According to ML-r²SCAN+rVV10, Ba6O3SeS2 [C2/m] has a bulk modulus of 53 GPa.